Estimates from a network trained on simulations for real and hypothetical materials (not simulated directly):

ML-r2SCAN+rVV10 with HSE06 band edges gives P-3m1 BaMg2Bi2(0001) on I-4 ZnGa2Te4(100) a VBO (film relative to the substrate) of 1.35 eV.

ML-r2SCAN+rVV10 with HSE06 band edges gives a P3$_1$21 beryllium fluoride (10-10)/Fddd SrN$_6$(011) heterostructure a VBO (film relative to the substrate) of -4.23 eV.

ML-r2SCAN+rVV10 with HSE06 band edges gives P42/mbc SeO2(100) on R-3m RbSmSe2(10-14) (remark: 4f levels left out) a VBO (film relative to the substrate) of -3.45 eV.

ML-r2SCAN+rVV10 with HSE06 band edges predicts that P2/c InTaO4(010) on R-3m Ba2PCl(10-14) has a VBO (film relative to the substrate) of -3.08 eV.

ML-r2SCAN+rVV10 with HSE06 band edges predicts that a Fm-3m argon(110)/P-4m2 Si$_3$Ge(110) [diamond structure (100)] heterostructure has a VBO (film relative to the substrate) of -6.15 eV.

ML-r2SCAN+rVV10 with HSE06 band edges gives R3m GeTe(11-20) on Fm-3m SrO(100) a VBO (film relative to the substrate) of 1.87 eV.

ML-r2SCAN+rVV10 with HSE06 band edges gives P-4m2 HgCdTe2(100) [zincblende (110)] on Fd-3m ZnAl2O4(110) a VBO (film relative to the substrate) of 2.89 eV.

ML-r2SCAN+rVV10 with HSE06 band edges predicts that an I4/mmm Cs$_2$HgO$_2$(001)/R-3m bismuth telluride (0001) heterostructure has a VBO (film relative to the substrate) of 0.45 eV.

ML-r2SCAN+rVV10 with HSE06 band edges gives a R-3m sodium yttrium sulfide (0001)/Im-3 iridium triphosphide (110) heterostructure, lattice match 2 a VBO (film relative to the substrate) of -2.10 eV.

ML-r2SCAN+rVV10 with HSE06 band edges predicts that a Fm-3m rubidium chloride (100)/Pnma dicalcium stannide (100) heterostructure has a VBO (film relative to the substrate) of -5.95 eV.

ML-r2SCAN+rVV10 with HSE06 band edges predicts that an Immm LiC(101)/Pn-3m cuprous oxide (110) heterostructure, lattice match 2 has a VBO (film relative to the substrate) of -2.49 eV.

ML-r2SCAN+rVV10 with HSE06 band edges gives a Fm-3m magnesium silicide (111)/R-3c alumina(0001) heterostructure a VBO (film relative to the substrate) of 4.77 eV.

ML-r2SCAN+rVV10 with HSE06 band edges gives a F-43m boron nitride (110)/Pnma lutetium fluoride (010) heterostructure a VBO (film relative to the substrate) of 3.88 eV.

ML-r2SCAN+rVV10 with HSE06 band edges predicts that a Fm-3m calcium sulfide (100)/Pmc2$_1$ InGaN$_2$(100) [wurtzite (11-20)] heterostructure has a VBO (film relative to the substrate) of -0.66 eV.

ML-r2SCAN+rVV10 with HSE06 band edges gives a C2/c niobium pentoxide (100)/Fddd RuAl$_2$(101) heterostructure a VBO (film relative to the substrate) of -4.01 eV.

ML-r2SCAN+rVV10 with HSE06 band edges predicts that a P-4m2 AlInP$_2$(100) [zincblende (110)]/P2$_1$/c tantalum oxynitride (100) heterostructure has a VBO (film relative to the substrate) of 1.83 eV.